1. TaBa2O4 (P4/mmm): ML-r²SCAN imaginary permittivity ε″ at 633 nm 0.7